In place of calculations or measurements, all entries below give a machine-learned model's estimate of what the named method would yield. Some random noise has been added.

According to ML-r2SCAN, the energy of segregation (dopant at the optimal interface site minus dopant in the semiconductor) for an interface between TaMoN and Ge(001) containing an interstitial H atom (remark: an idealized interface) equals -1.54 eV.
The short answer is that the ML-HSE06 binding energy (separated minus paired, all defects neutral) for a defect pair in monolayer MoSe2 with an adsorbed Zr atom next to one S atom adsorbed on the sheet is 2.7 eV.
The table lists the ML-HSE06 pair stabilization energy (energy saved by combining two neutral defects into a neutral complex) for the first-neighbour pair formed by a single La atom replacing Si and a single Na atom replacing Si in SiGe (F-43m) as 1.95 eV.
In the ML-HSE06 description of the Ag-on-Ti substitution with one Cl atom in place of a host O atom as its nearest neighbour in SrTiO3 (I4/mcm) (remark: all defects neutral), the pairwise binding energy is 3.7 eV.
